These calculated values have been blurred a little, so none is exact

crystal	space group	system	functional	remark	result
m-HfO2	-	Ti_Hf-Al_Hf complex	approximate HSE06	-	transition level above valence band (-2/-3) 5.41 eV
wurtzite GaN	P63mc	Be on Ga's site next to F on N's site	approximate HSE06	-	binding energy (positive if they attract) (between neutral defects) 3.61 eV
α-Al2O3	R-3c	C on O's site next to N on O's site	approximate HSE06	-	binding energy (positive if they attract) (C_O(+1) + N_O(0) → C_O–N_O(+1)) 2.72 eV
α-quartz SiO2	-	F_i-P_Si complex	approximate HSE06	P_Si–F_i(0) is lower with its parts further apart; the host may rearrange around P_Si–F_i(-2)	transition level below conduction band (0/-2) 1.57 eV
ordered Hf0.5Zr0.5O2	Pc	W_Hf-N_O complex, an ordered alloy	approximate HSE06	a level of N_O–W_Hf may be missing	binding energy (positive if they attract) (N_O(-1) + W_Hf(0) → N_O–W_Hf(-1)) -0.03 eV
GaAs	-	V_As-Si_As complex	approximate HSE06	v_As can rearrange into a lower defect	binding energy (positive if they attract) (between neutral defects) 1.12 eV
CdTe	-	As_Te-Ag_Cd complex	approximate HSE06	the host may rearrange around Ag_Cd–As_Te(0)	transition level above valence band (0/-1) 0.27 eV
m-ZrO2	-	O_i-Cl_O complex	approximate HSE06	Cl_O–O_i(+3) has rearranged away from the named sites	transition level above valence band (+3/+1) 0.99 eV
4H-SiC	-	Zr hopping between interstitial positions, charge state +4	approximate HSE06	-	migration barrier (within the (0 0 1) plane) 1.84 eV
β-Ga2O3	C2/m	Fe_Ga-C_O complex	approximate HSE06	-	transition level above valence band (0/-1) 3.02 eV
diamond cubic Si	Fd-3m	Bi on Si's site next to interstitial N	approximate HSE06	-	binding energy (positive if they attract) (between neutral defects) 1.54 eV